compound; space group; functional; interband ε2 (5 eV)
Tl₆CoO₈; Fm-3m, #225; ML-r²SCAN+U; 4.8
Ca₃Mg₄Ir₄; Immm, #71; ML-r2SCAN; 4.3
Tm₄MoZn₃; Cmmm, #65; ML-r2SCAN; 6.5
MoPd₁₄Cu; P4/mmm, #123; ML-r2SCAN; 5.1
La2AgZn3; Fmmm; ML-r2SCAN; 6.9
Ca₆Zn₅Al; Immm, #71; ML-r2SCAN; 3.7
Mg₉Nb₉Ga₁₀Sn₆Ge₆; Pmmm, #47; ML-r2SCAN; 13
SrZnGe; Pnma, #62; ML-r2SCAN; 5.9
YbIrW; P-62m, #189; ML-r2SCAN; 11
Zr2V3Si4; P21/c; ML-r2SCAN; 11
Ba₃SrY₁₆Au₂₀; P4/nmm, #129; ML-r2SCAN; 6.7
HfAgIn; Cmcm, #63; ML-r2SCAN; 8.5
BaYAu2P2; P-3m1; ML-r2SCAN; 7.8
Ca₂Rh₃PdZn₄; P-4m2, #115; ML-r2SCAN; 4.1
CaLaIn₂Bi₄; P2/m, #10; ML-r²SCAN+rVV10; 5.9
Sc₃CoRh₂Sn₃; P-62m, #189; ML-r2SCAN; 10